Rough figures, taken from calculations and perturbed at random

When a Mg–Zn defect pair (Mg(In)–Zn(In)) in c-In₂O₃ is calculated with approximate HSE, the binding energy (positive if they attract) (Mg_In(0) + Zn_In(0) → Mg_In–Zn_In(0)) is 1.53 eV.